{"compound": "crystalline Ti3Os/amorphous HfO2 stack, with 2 interfacial O atoms per nm²", "method": "ML-r2SCAN", "remark": "a learned potential made the glass", "unrelaxed work of separation [J/m²]": 4.38}
{"compound": "crystalline N3Zr/amorphous ZrO2 stack, with 7 interfacial O atoms per nm²", "method": "ML-r2SCAN", "remark": "a learned potential made the glass", "unrelaxed work of separation [J/m²]": 3.88}
{"compound": "largely disordered PdSc/amorphous ZrO2 stack", "method": "ML-r2SCAN", "remark": "a learned potential made the glass", "unrelaxed work of separation [J/m²]": 4.33}
{"compound": "CuSr/amorphous ZrO2 stack", "method": "ML-r2SCAN", "remark": "a learned potential made the glass", "unrelaxed work of separation [J/m²]": 2.57}
{"compound": "crystalline OsRu/amorphous ZrO2 stack", "method": "ML-r2SCAN", "remark": "a learned potential made the glass", "unrelaxed work of separation [J/m²]": 1.75}
{"compound": "crystalline Ti3MoC4 on amorphous Al2O3 with 2 O/nm² between them", "method": "ML-r2SCAN", "remark": "a learned potential made the glass", "unrelaxed work of separation [J/m²]": 2.50}
{"compound": "Ru3Pt/amorphous ZrO2 stack", "method": "ML-r2SCAN", "remark": "a learned potential made the glass", "unrelaxed work of separation [J/m²]": 1.96}
{"compound": "CaIn/amorphous Al2O3 stack", "method": "ML-r2SCAN", "remark": "a learned potential made the glass", "unrelaxed work of separation [J/m²]": 2.23}
{"compound": "Fe3Zr/amorphous Al2O3 stack, with 4.5 interfacial O atoms per nm²", "method": "ML-r2SCAN", "remark": "a learned potential made the glass", "unrelaxed work of separation [J/m²]": 2.85}
{"compound": "V3Pd/amorphous ZrO2 stack", "method": "ML-r2SCAN", "remark": "a learned potential made the glass", "unrelaxed work of separation [J/m²]": 3.07}
{"compound": "largely disordered BeIr/amorphous SiO2 stack", "method": "ML-r2SCAN", "remark": "a learned potential made the glass", "unrelaxed work of separation [J/m²]": 1.79}
{"compound": "BiTa/amorphous ZrO2 stack", "method": "ML-r2SCAN", "remark": "a learned potential made the glass", "unrelaxed work of separation [J/m²]": 0.30}
{"compound": "crystalline Ga/amorphous HfO2 stack", "method": "ML-r2SCAN", "remark": "a learned potential made the glass", "unrelaxed work of separation [J/m²]": 0.70}
{"compound": "Ir3Zr on amorphous HfO2", "method": "ML-r2SCAN", "remark": "a learned potential made the glass", "unrelaxed work of separation [J/m²]": 2.96}
{"compound": "WN on amorphous HfSiO4", "method": "ML-r2SCAN", "remark": "a learned potential made the glass", "unrelaxed work of separation [J/m²]": 1.28}
{"compound": "Sb3Y on amorphous ZrO2", "method": "ML-r2SCAN", "remark": "a learned potential made the glass", "unrelaxed work of separation [J/m²]": 1.49}
{"compound": "Ta3Cu on amorphous ZrO2 with 7 O/nm² between them", "method": "ML-r2SCAN", "remark": "a learned potential made the glass", "unrelaxed work of separation [J/m²]": 2.97}
{"compound": "TaIn/amorphous HfO2 stack", "method": "ML-r2SCAN", "remark": "a learned potential made the glass", "unrelaxed work of separation [J/m²]": 0.71}
{"compound": "crystalline HfN/amorphous SiO2 stack", "method": "ML-r2SCAN", "remark": "a learned potential made the glass", "unrelaxed work of separation [J/m²]": 0.72}
{"compound": "Ta3V on amorphous Al2O3 with 7 O/nm² between them", "method": "ML-r2SCAN", "remark": "a learned potential made the glass", "unrelaxed work of separation [J/m²]": 1.87}
{"compound": "Mo3Ni on amorphous HfO2", "method": "ML-r2SCAN", "remark": "a learned potential made the glass", "unrelaxed work of separation [J/m²]": 2.60}
{"compound": "largely disordered Os3Zr on amorphous HfO2 with 2 O/nm² between them", "method": "ML-r2SCAN", "remark": "a learned potential made the glass", "unrelaxed work of separation [J/m²]": 3.65}
{"compound": "Ru3Cd/amorphous ZrO2 stack", "method": "ML-r2SCAN", "remark": "a learned potential made the glass", "unrelaxed work of separation [J/m²]": 0.99}
{"compound": "WTa on amorphous SiO2", "method": "ML-r2SCAN", "remark": "a learned potential made the glass", "unrelaxed work of separation [J/m²]": 2.37}